Machine-learning estimates, not calculations

At the surrogate r²SCAN+rVV10 level, hexagonal TaB2(0001) on top of cubic InSb(111)A (remark: this method failed a lab check: work of separation) shows an ideal work of separation of 2.9 J/m^2.
At the surrogate r²SCAN+rVV10 level, hexagonal TaSi2(10-11) on top of body-centered cubic Ta(111) shows an ideal work of separation of 5.06 J/m^2.
At the surrogate r²SCAN+rVV10 level, TiAl(101) on top of corundum-structured Ga2O3(0001) (remark: this method failed a lab check: a work of adhesion's change between two substrates) shows an ideal work of separation of 2.04 J/m^2.
According to surrogate r²SCAN+rVV10, monoclinic Li3TaO4(001) on top of cubic ZnGa2O4(100) has an ideal work of separation of 1.62 J/m^2.
At the surrogate r²SCAN+rVV10 level, cubic Fe(111) on top of D0a Cu3Al(021) shows an ideal work of separation of 3.41 J/m^2.
According to surrogate r²SCAN+rVV10, cubic Pd3Sn(100) on top of tetragonal Ga2Te5(101) (remark: this method failed a lab check: work of separation) has an ideal work of separation of 2.12 J/m^2.
According to surrogate r²SCAN+rVV10, Zn(0001) on top of PtCoO2(11−20) (remark: this method has passed no lab check, and failed one on pairs that react) has an ideal work of separation of 2.2 J/m^2.
At the surrogate r²SCAN+rVV10 level, Pm-3m FeCo(110) on Cmcm ZrTe5(010) shows an ideal work of separation of 1.28 J/m^2.
At the surrogate r²SCAN+rVV10 level, cubic pyrochlore Ca2Ta2O7(110) on top of TiO2(101) [I4_1/amd] shows an ideal work of separation of 1.19 J/m^2.
At the surrogate r²SCAN+rVV10 level, Ba(110) on top of Al2SiO5(001) (remark: this method failed a lab check: a work of adhesion's change between two substrates) shows an ideal work of separation of 1.43 J/m^2.
According to surrogate r²SCAN+rVV10, P63/mmc Be(0001) on Fm-3m ThN(100) has an ideal work of separation of 2.26 J/m^2.
At the surrogate r²SCAN+rVV10 level, body-centered cubic Ra(100) on top of half-Heusler TaRuSb(110) (remark: this method failed a lab check: work of separation) shows an ideal work of separation of 1.33 J/m^2.